- interface between crystalline Mo3WN4 and a-Al2O3: ML-r²SCAN (remark: a learned potential made the glass) work of separation W_sep without relaxation 1.68 J/m2
- LiHoTe2 [R-3m], (10-11) surface: ML-RPBE DFT (RPBE) adsorption energy for H* 1.17 eV
- scandium vanadium germanide ScVGe [#189]: ML-r²SCAN compression modulus 104 GPa
- monolayer GaSe on As(01-12): ML-r2SCAN+rVV10 ideal work of separation (unrelaxed) 0.30 J/m2
- radium calcium magnesium phosphide RaCaMgP2 [#36], temperature: 300: ML-r2SCAN+rVV10 isotopically pure average lattice thermal conductivity at 300 K (r2SCAN, BTE) 2.75 W/mK
- CdIn2GeP4 [#2]: ML-r2SCAN and r2SCAN+rVV10 electronic dielectric constant 10.2
- actinium vanadium oxide AcVO4 [#15], missing O atom: ML-r2SCAN with HSE06 band edges (remark: further charges may be stable) acceptor ionization energy (0/-1) 4.51 eV
- ZrZn/6H-SiC(000-1): ML-r2SCAN with HSE06 band edges (remark: this method failed a lab check) electron Schottky barrier 1.28 eV
- CaF2(110) [Fm-3m] deposited on SrZrO3(100) [Pm-3m]: ML-r2SCAN+rVV10 with HSE06 band edges VBM of CaF2 relative to SrZrO3 -3.32 eV
- interface between crystalline ZrBeC2 and a-Al2O3, with 4.5 O/nm² at the interface: ML-r²SCAN (remark: a learned potential made the glass) work of separation W_sep without relaxation 2.67 J/m2
- cesium monosilicide [#142]: ML-HSE06 estimated energy band gap 1.74 eV
- strontium zirconium indium nitride Sr3Zr9In4N2 [#8]: ML-r²SCAN E_f -0.61 eV/atom
- monolayer SnO on PdBi2: ML-r2SCAN+rVV10 ideal work of separation (unrelaxed) 0.25 J/m2
- PdSi/AlGaN2(000-1): ML-r2SCAN with HSE06 band edges (remark: this method failed a lab check) electron Schottky barrier 1.86 eV
- Ba-Ca-La-Rh compound Ba16Ca7LaRh8 [#2], (111)-oriented surface: ML-r²SCAN meta-GGA (r2SCAN) adsorption energy for *H -0.77 eV
- scandium neptunium nitride Sc5NpN6 [#166]: ML-r²SCAN compression modulus 203 GPa